Rough figures, taken from calculations and perturbed at random

| Compound | Symmetry | System | Method | Result |
|---|---|---|---|---|
| m-HfO2 | - | substitutional lanthanum on the hafnium site complexed with an oxygen vacancy (La_Hf–V_O) | approximate HSE06 | association energy for (La_Hf–V_O)[2+] formed from La_Hf[0] + V_O[2+] (isolated defects minus complex) 0.67 eV |
| 3C-SiC | F-43m | substitutional boron on the silicon site complexed with substitutional phosphorus on the silicon site (B_Si–P_Si) | approximate HSE06 | association energy for neutral defects (isolated defects minus complex) 2.32 eV |